Predictions of a model fitted to DFT for real and hypothetical materials (not calculations).

compound  symmetry  system  functional  remark  result
In₀.₇₅Ga₀.₂₅As₀.₇₅P₀.₂₅/AlSb₀.₆₂₅As₀.₃₇₅ interface on InAs(001)  -  -  ML-HSE06 with spin–orbit coupling  this method failed a lab check  band offset VBM(In₀.₇₅Ga₀.₂₅As₀.₇₅P₀.₂₅) − VBM(AlAs₀.₃₇₅Sb₀.₆₂₅) -0.03 eV
La2Ag3Zn  Cm  -  ML-DFT-r2SCAN  -  estimated VBM–CBM gap 0.00 eV
Bi₂O₂S (bismuth oxysulphide)  I4₁/a, no. 88  -  ML-DFT-HSE06  -  estimated VBM–CBM gap 1.94 eV
Ga₁₀Rh₆Sr₄Zn₇Zr(0001) surface  P-6m2, no. 187  -  ML-DFT-r2SCAN  -  electron work function 3.34 eV
amorphous Al72C28 at 2.515 g/cm³  -  -  ML-DFT-r2SCAN  a learned potential made the glass  zero-frequency dielectric constant 16.4
Ga₀.₃₇₅In₀.₆₂₅As/Al₀.₂₅Ga₀.₇₅As₀.₂₅Sb₀.₇₅ interface on In₀.₇Al₀.₃As(001)  -  -  ML-HSE06 with spin–orbit coupling  this method failed a lab check  band offset CBM(Al₀.₂₅Ga₀.₇₅As₀.₂₅Sb₀.₇₅) − CBM(In₀.₆₂₅Ga₀.₃₇₅As) 0.89 eV
Ir3W  Fm-3m  (210) surface  ML-DFT-r2SCAN  -  electron work function 4.94 eV
YOF  P21/c  -  ML-DFT-r2SCAN  -  estimated VBM–CBM gap 5.62 eV